# ML estimates (not calculations)

| Formula | Symmetry | System | Method | Remark | Result |
|---|---|---|---|---|---|
| NiAl(110)/MoSi2N4 monolayer | - | - | ML-r2SCAN+rVV10 with HSE06 band edges | this method failed a lab check | E_c − E_F at the interface 1.02 eV |
| Cs3HBr2(01-11) | P-3m1, trigonal | from the bulk band edges | ML-r2SCAN+rVV10 | - | E_vac − E_VBM 3.82 eV |
| ZnSbGaSnP4 | I-4 | temperature: 300 | ML-r2SCAN+rVV10 | - | isotropic average of the lattice thermal conductivity tensor at 300 K without isotopic disorder (phonon Boltzmann equation, r2SCAN meta-GGA) 18.3 W/mK |
| a-Hf0.51Al0.26Nb0.23O1.98 | - | - | ML-r2SCAN+rVV10 | a learned potential made the glass | ΔE_f -3.39 eV/atom |
| CdGaAlTe4 | I-4, tetragonal | - | an ML model of an optimally tuned hybrid with spin-orbit coupling | - | predicted energy band gap 2.22 eV |
| K4LiCe3S8 | R-3m, rhombohedral | V(Ce)^{×}, in the cerium-rich limit | ML-r2SCAN+rVV10 | - | E_form 7.33 eV |
| LaCo4Cu | P-6m2 | - | ML-DFT (r2SCAN) | - | shear modulus of elasticity 39.6 GPa |
| YIr5Cr2 | I4/mmm | - | ML-DFT (r2SCAN) | - | bulk resistivity at room temperature 31.2 micro-ohm cm |
| VN(100)/GeSe monolayer | - | - | ML-r2SCAN+rVV10 with HSE06 band edges | this method failed a lab check | E_c − E_F at the interface 0.42 eV |
| TaB2(0001) on top of ZnO2H2(101) | - | - | ML-r2SCAN+rVV10 with HSE06 band edges | this method failed a lab check | E_c − E_F at the interface 0.87 eV |
| Pn-3m Cu2O(110) on P-31m BaSb2O6(10-12) | - | - | ML-r2SCAN+rVV10 with HSE06 band edges | - | VBO (Cu2O − BaSb2O6) 3.13 eV |
| ScSb on Si(001) | - | - | ML-DFT (r2SCAN) | - | specific interfacial energy 0.99 J/m^2 |
| P3221 SiO2(10-10) on I-42m Hf3GeO8(001) | - | - | ML-r2SCAN+rVV10 with HSE06 band edges | - | VBO (SiO2 − Hf3GeO8) -0.74 eV |
| a-Ti0.63Ca0.37O1.63 | - | - | ML-r2SCAN+rVV10 | a learned potential made the glass | dens. 3.59 g/cm³ |
| Sr2ErBiO6 | P2_1/c, monoclinic | - | ML-r2SCANh | - | ε_inf 4.01 |
| CuCl(110) on top of hexagonal GaN(11-20) | - | - | ML-r2SCAN+rVV10 with HSE06 band edges | - | VBO (CuCl − GaN) 1.08 eV |
| Ag3CuS2 | R-3m, rhombohedral | - | ML-r2SCAN+rVV10 | - | bulk modulus B_0 38.2 GPa |
| a-Se0.73Te0.14Sb0.13 | - | - | ML-r2SCAN+rVV10 | a learned potential made the glass | modulus of elasticity in tension 15.6 GPa |
| Cu2MnSnO4 | P2/m, monoclinic | - | ML-r2SCAN+U | - | m_e* 0.47 mₑ |
| V(110) on SnO2-ended BaSnO3(001) (cubic perovskite structure) | - | - | ML-r2SCAN+rVV10 | this method failed a lab check | work of separation W_sep 3.57 J/m^2 |
| Ac2SiO5 | Cmc2_1, orthorhombic | Sr(Ac), optimal growth conditions for forming the defect | ML-r2SCAN with HSE06 band edges | further charges may be stable | formation energy with the Fermi level at midgap -0.26 eV |
| Fr3K2Na4Cu9P6 | P-1, triclinic | - | ML-DFT (r2SCAN) | - | shear modulus of elasticity 11.6 GPa |
| Fm-3m NbN(100) on Fm-3m Co2MnSn(100) | - | - | ML-r2SCAN+rVV10 | this method failed a lab check | work of separation W_sep 4.51 J/m^2 |
| CaRhSi | P2_13, cubic | V(Si)^{×}, in the silicon-rich limit | ML-DFT (r2SCAN) | - | E_form 3.00 eV |